Rough figures, taken from calculations and perturbed at random.

For HfSSe on Mo0.75W0.25Te2 (remark: this method failed a lab check: barrier for holes), the approximate r2SCAN+rVV10 with HSE06 band edges hole barrier from the lower sheet into the upper is 1.43 eV.
Approximate r2SCAN+rVV10 with HSE06 band edges hole barrier from the lower sheet into the upper for a bilayer with WS<sub>2</sub> on top of WSe<sub>2</sub> (remark: this method failed a lab check: barrier for holes): 0.4 eV.
As for BN on Cu2WS4 (remark: this method failed a lab check: barrier for holes), the hole barrier from the lower sheet into the upper with approximate r2SCAN+rVV10 with HSE06 band edges comes out at 0.42 eV.
For the hole barrier from the lower sheet into the upper for a bilayer with Bi<sub>2</sub>Se<sub>3</sub> on top of InSe (remark: this method failed a lab check: barrier for holes), the approximate r2SCAN+rVV10 with HSE06 band edges value is -0.2 eV.
Within the approximate r2SCAN+rVV10 with HSE06 band edges approximation, the hole barrier from the lower sheet into the upper for a bilayer with CdCl<sub>2</sub> on top of GaS (remark: this method failed a lab check: barrier for holes) takes the value 1.44 eV.
This section concerns a bilayer with GaSe on top of PtSe<sub>2</sub> (remark: this method failed a lab check: barrier for holes), whose hole barrier from the lower sheet into the upper in approximate r2SCAN+rVV10 with HSE06 band edges is 0.44 eV.
Density functional theory with approximate r2SCAN+rVV10 with HSE06 band edges puts the hole barrier from the lower sheet into the upper for a bilayer with YOI on top of MoTeSe (remark: this method failed a lab check: barrier for holes) at 1.52 eV.
The approximate r2SCAN+rVV10 with HSE06 band edges functional places the hole barrier from the lower sheet into the upper for PtS2 on MoS2 (remark: this method failed a lab check: barrier for holes) at about 0.85 eV.
The table lists the approximate r2SCAN+rVV10 with HSE06 band edges hole barrier from the lower sheet into the upper for a bilayer with GaSe on top of HfSSe (remark: this method failed a lab check: barrier for holes) as about 0.1 eV.
For a bilayer with PtTe<sub>2</sub> on top of PtTeSe (remark: unreliable, as it has next to no gap; this method failed a lab check: barrier for holes), approximate r2SCAN+rVV10 with HSE06 band edges gives the hole barrier from the lower sheet into the upper as -0.96 eV.
Here the hole barrier from the lower sheet into the upper for a bilayer with MoTe<sub>2</sub> on top of MoSeTe (remark: this method failed a lab check: barrier for holes) is given by approximate r2SCAN+rVV10 with HSE06 band edges as -0.14 eV.
As for GaS on GeH (remark: this method failed a lab check: barrier for holes), the hole barrier from the lower sheet into the upper with approximate r2SCAN+rVV10 with HSE06 band edges comes out at 1.37 eV.
Checked the approximate r2SCAN+rVV10 with HSE06 band edges hole barrier from the lower sheet into the upper for GaS on SnSb2Te4 (remark: this method failed a lab check: barrier for holes) and got about 1.39 eV.
For a bilayer with MoO<sub>3</sub> on top of MoSe<sub>2</sub> (remark: unreliable, as it has next to no gap; this method failed a lab check: barrier for holes), the approximate r2SCAN+rVV10 with HSE06 band edges hole barrier from the lower sheet into the upper is 2.48 eV.
What does approximate r2SCAN+rVV10 with HSE06 band edges give for the hole barrier from the lower sheet into the upper of CF on HfNBr (remark: this method failed a lab check: barrier for holes)? 1.77 eV.
Based on approximate r2SCAN+rVV10 with HSE06 band edges, the hole barrier from the lower sheet into the upper for a bilayer with SiH on top of antimonene (remark: this method failed a lab check: barrier for holes) is estimated at about 1.21 eV.
In approximate r2SCAN+rVV10 with HSE06 band edges, the hole barrier from the lower sheet into the upper associated with MoSi2N4 on GaS (remark: this method failed a lab check: barrier for holes) is -0.9 eV.
The hole barrier from the lower sheet into the upper obtained with approximate r2SCAN+rVV10 with HSE06 band edges for BiClTe on MgPSe3 (remark: this method failed a lab check: barrier for holes) is -0.96 eV.
